ML-r2SCAN with HSE06's shift gives amorphous Na59Nb15La14Sr12 oxide (remark: a learned potential made the glass; this method failed a lab check) an estimated E_Tauc of 4.28 eV. ML-r2SCAN predicts that amorphous Si65La25Ti10 oxide (remark: a learned potential made the glass) has an ε(0) of 9.5. ML-r2SCAN gives a crystalline W3VN4 gate electrode on HfO2, with 7 O/nm² at the interface (remark: a learned potential made the glass; this method failed a lab check) an effective workfunction Φ_eff of 5.31 eV. ML-r2SCAN with hybrid band edges predicts that amorphous Nb0.9Al0.1O1.05 on monolayer WS2 (remark: a learned potential made the glass; this method failed a lab check) has a conduction band offset (Nb0.9Al0.1O1.05 relative to WS2) of 0.69 eV. ML-r2SCAN+rVV10 gives F-43m CuCl(100) on P41212 SiO2(001) (remark: this method failed a lab check) a work of separation of 1.29 J/m2. ML-HSE06 gives C13H8O3S (C2/c) an estimated VBM–CBM gap of 3.54 eV. ML-r2SCAN predicts that a-Si0.38Te0.37Ge0.25 (remark: a learned potential made the glass) has an ε(0) of 17.4. ML-r2SCAN+D4 predicts that a (101) slab of CaAgI3 (P2_1, monoclinic) has a surface energy σ of 0.18 J/m2.